crystal & space group & system & method & remark & result \\
\hline
monoclinic Rb2KNpSe4 & P2/m & - & ML-r²SCAN+rVV10 & - & mean electron effective mass 4.7 m_e \\
triclinic Ba5La5CuNi4O20 & P1 & - & ML-r²SCAN, quasi-harmonic to first order & - & mean linear thermal expansion at 300 K by r2SCAN 12.3 10⁻⁶/K \\
orthorhombic ZnInCrS4 & Imma & V(S) defect & ML-r²SCAN+rVV10 with HSE06 band edges & further charges may be stable & transition level above valence band (0/-1) 2.07 eV \\
hexagonal sodium antimonate (NaSbO3) & P6322 & - & ML-r²SCAN+rVV10 & - & mean lattice thermal conductivity with one isotope of each element at 300 K by the Boltzmann equation in r2SCAN 8.6 W/(m K) \\
trigonal LiRu4RhPd2 & P-3m1 & - & ML-r2SCAN meta-GGA & - & formation energy 0.01 eV/atom \\
rhombohedral RbNb(InO3)2(10-14) surface & R-3 & - & ML-r2SCAN meta-GGA & - & ionization energy 5.96 eV \\
amorphous Co54Nb13B33 & - & - & ML-r2SCAN meta-GGA & a learned potential made the glass & density 8.05 g/cm³ \\
Zn8B12O25 & P-43m & O vacancy, in the growth that favours it most & ML-r²SCAN with HSE06 band edges & further charges may be stable & formation energy with Fermi level in mid gap 2.22 eV \\
S in Ti at 550 K & - & - & ML-r2SCAN meta-GGA & - & free energy of segregation to grain boundaries -0.50 eV \\
monoclinic Ca2YBi9Pd9(112) surface & C2/m & - & ML-r2SCAN meta-GGA & - & work function 4.09 eV \\
tetragonal Na3Hf4Al2In4(210) surface & P4/mmm & - & ML-r2SCAN meta-GGA & - & work function 3.46 eV \\
rhombohedral SrCe6O12 & R-3 & - & ML-r2SCAN meta-GGA & - & formation energy -3.68 eV/atom \\